Surrogate-model predictions

Compound  Space group  System  Functional  Result
HfO2  Pca21  Ti on Hf's site next to interstitial Co  ML-predicted DFT-HSE06  pair binding energy for EF at midgap (energy released on pairing) 0.41 eV
4H-SiC  -  As(Si)-Cr(i) associate  estimated DFT-HSE06  pair binding energy for neutral pair from neutral constituents (energy released on pairing) 0.9 eV
theta-Al2O3  C2/m  Sc on Al's site next to interstitial Fe  ML-DFT-HSE06  pair binding energy for EF at the CBM (energy released on pairing) 0.39 eV
α-quartz SiO2  -  C(O)-V(Si) associate  ML-predicted DFT-HSE06  pair binding energy for C(O)⁺ + V(Si)⁰ -> (C(O)–V(Si))⁺ (energy released on pairing) 8.92 eV
zincblende AlAs  F-43m, #216  Te(As)-Ni(i) associate  ML-predicted DFT-HSE06  pair binding energy for EF at the CBM (energy released on pairing) 0.09 eV
α-quartz GeO2  -  F(O)-K(i) associate  ML-DFT-HSE06  pair binding energy for Fermi level at the host's own trapped hole's level (energy released on pairing) -0.46 eV
tetragonal SrTiO3  -  N(O)-V(Sr) associate  surrogate DFT-HSE06  pair binding energy for neutral pair from neutral constituents (energy released on pairing) 2.63 eV
wurtzite GaN  -  S(N)-Ni(i) associate  surrogate DFT-HSE06  pair binding energy for neutral pair from neutral constituents (energy released on pairing) 0.05 eV
rocksalt MgO  -  Na(Mg)-Ni(i) associate  ML-estimated DFT-HSE06  pair binding energy for Na(Mg)⁻ + Ni(i)²⁺ -> (Na(Mg)–Ni(i))⁺ (energy released on pairing) 1.14 eV
wurtzite AlN  -  Sc(Al)-Cr(i) associate  ML-estimated DFT-HSE06  pair binding energy for EF at the VBM (energy released on pairing) 0.16 eV
zinc-blende ZnS  F-43m  Br on S's site next to Cd on Zn's site  ML-predicted DFT-HSE06  pair binding energy for Br(S)⁻ + Cd(Zn)⁰ -> (Br(S)–Cd(Zn))⁻ (energy released on pairing) 0.3 eV
zincblende CdTe  F-43m, #216  P(Te)-Ni(i) associate  ML-DFT-HSE06  pair binding energy for EF at the VBM (energy released on pairing) 0.65 eV
monoclinic ZrO2  -  Hf(Zr)-Cu(i) associate  surrogate DFT-HSE06  pair binding energy for neutral pair from neutral constituents (energy released on pairing) 0.05 eV
CuAu-type InGaAs2  -  N(As)-Si(Ga) associate, chemically ordered alloy  ML-predicted DFT-HSE06  pair binding energy for N(As)⁰ + Si(Ga)⁺ + 2 e⁻ -> (N(As)–Si(Ga))⁻ (energy released on pairing) 0.06 eV
diamond-cubic Ge  Fd-3m, #227  F(Ge)-Sn(Ge) associate  ML-estimated DFT-HSE06  pair binding energy for F(Ge)²⁺ + Sn(Ge)⁰ -> (F(Ge)–Sn(Ge))²⁺ (energy released on pairing) 0.61 eV
zincblende GaAs  -  substitutional nitrogen on the arsenic site complexed with an interstitial vanadium atom  estimated DFT-HSE06  pair binding energy for N(As)⁰ + vanadium(i)⁰ -> (N(As)–vanadium(i))⁰ (energy released on pairing) 0.5 eV